## Y5Na2Te2 [Cmce]
ML-r²SCAN results
bulk modulus B: 35.5 GPa

## MgCo4In3 [No. 166]
ML-r²SCAN results
bulk modulus B: 102 GPa

## Al2HfO5 [No. 62]
ML-r²SCAN results
bulk modulus B: 202 GPa

## Nb4Co5Bi5 [I-4]
ML-r²SCAN results
bulk modulus B: 133 GPa

## AgMnRuO4 [No. 91]
ML-r2SCAN+U results
bulk modulus B: 145 GPa

## Sr16Ti6IrNbO32 [No. 2]
ML-r2SCAN+rVV10 results
bulk modulus B: 146 GPa

## Sc3Ru3GeAs2 [P-62m]
ML-r²SCAN results
bulk modulus B: 167 GPa

## K3Mn2Cl7 [No. 166]
ML-r2SCAN+U+rVV10 results
bulk modulus B: 27.2 GPa

## RbCd4P3 [No. 166]
ML-r2SCAN+rVV10 results
bulk modulus B: 46.8 GPa

## MgBe3Zn3CdTe8 [No. 122]
ML-r2SCAN+rVV10 results
bulk modulus B: 51.4 GPa

## CaHo2BiO6 [No. 51]
ML-r²SCAN results
bulk modulus B: 135 GPa

## La2Zn8GaAu6 [No. 148]
ML-r²SCAN results
bulk modulus B: 99 GPa

## PdRe2O8 [C2/c]
ML-r²SCAN results
bulk modulus B: 16.5 GPa

## Ba4As3IrPd6 [No. 107]
ML-r2SCAN+rVV10 results
bulk modulus B: 70 GPa

## Cr2V3 [No. 139]
ML-r²SCAN results
bulk modulus B: 136 GPa

## BaPd2Zn [No. 166]
ML-r²SCAN results
bulk modulus B: 62 GPa